These calculated values have been blurred a little, so none is exact.

For Sc on Hf's site next to Sr on Hf's site in HfO2 (Pca21) (remark: the host may rearrange around Sc_Hf–Sr_Hf(+1)), the transition level ε(+/0) measured from the VBM expected from approximate HSE06 is about 1.20 eV.
Applied to Ru with Ge in solid solution (800 K), approximate r²SCAN gives the free energy of solute segregation to grain boundaries as about -0.73 eV.
This section concerns Sb for Si in plane 3 (site 1, with 4 Si as neighbours) at a contact of amorphous Ti0.50Si0.50 on Si, sample 7, whose bulk-to-site segregation energy in approximate r²SCAN (VASP, relaxed, force limit: 0.01, spin orbit: False) is 0.04 eV.
For antimony hopping between interstitial positions in GeO2 (P3121, No. 152, α-quartz, charge state +3), we find the approximate r²SCAN migration barrier along [0 0 1] to be about 0.92 eV.
The approximate r²SCAN (VASP, relaxed, k points: 3) functional places the change in electron Schottky barrier height for the selenium atom replacing silicon at film site 1, with 2 titanium and 2 silicon neighbours, in wide sample 9 of an amorphous Ti0.50Si0.50 contact to silicon at about -0.12 eV.
Approximate HSE06 | V_Y-mediated Fe_Y diffusion in Y2O3 (Ia-3, No. 206, bixbyite, charge state -3, unpaired electrons: 5) | highest solute-jump saddle-point energy E_sp | about 1.63 eV
The upper limit of the migration energy for three-dimensional diffusion for boron hopping between interstitial positions in Ru (P63/mmc, No. 194, hcp), according to approximate r²SCAN, is about 1.54 eV.
Approximate r²SCAN+rVV10 with HSE06 band edges conduction band offset E_c(Ge) − E_c(InGaSb2) for Fd-3m Ge (100)/P-4m2 InGaSb2 (001) [zincblende (100)]: about 0.50 eV.
What does approximate HSE06 give for the association energy (energy released on pairing) for neutral defects of B on Si's site next to interstitial Li in α-quartz SiO2 (P3221)? about 6.9 eV.
Note that the approximate PBE0 metastable transition level ε(3+/2+) measured from the VBM for Al on Hf's site next to Sr on Hf's site in HfO2 (Pca21) (remark: the host may rearrange around Al_Hf–Sr_Hf(+3)) is 0.6 eV.
Our approximate HSE06 + spin-orbit coupling estimate of the bulk-to-site segregation energy for Ga for Si in plane 1 (site 2, with 3 Co and 4 Si as neighbours) at a contact of amorphous Co0.50Si0.50 on Si, sample 1 is -0.86 eV.
The conduction band offset E_c(PdS2) − E_c(SnSe2) for a PdS2/SnSe2 heterobilayer, according to approximate r²SCAN+rVV10 with HSE06 band edges, is 1.2 eV.
Approximate LDA (Quantum ESPRESSO, on a learned potential's structure) | the Ru (10-15) grain boundary with S at interstitial site 1 | ΔE_seg per defect | about -2.03 eV
Note on the C-decorated Σ11(113) Cu GB (interstitial positions 1 and 3 occupied, 4-fold cell): ΔE_seg per defect with approximate r²SCAN is -0.7 eV.
Turning to P-4m2 CdZnTe2 (112) [zincblende (110)]/Ia-3 Gd2O3 (110) (remark: 4f levels left out), the approximate r²SCAN+rVV10 with HSE06 band edges conduction band offset E_c(CdZnTe2) − E_c(Gd2O3) amounts to -1.60 eV.
Entry for the aluminum-vacancy pair (Al_Si–V_O) in HfSiO4 (I41/amd, No. 141): approximate r²SCAN transition level ε(2-/3-) measured from the VBM = about 6.04 eV.
Method: approximate HSE06; property: transition level ε(-/2-) measured down from the CBM; structure: the silicon-titanium pair (Si_Hf–Ti_Hf) in ferroelectric orthorhombic HfO2; value: about 0.93 eV.
